# Approximate values from a learned model for materials that may not exist

compound, space group, functional, energy of formation [eV/atom]
Gd2Y6In4HgBi3O4, C2, ML-r2SCAN meta-GGA, -1.8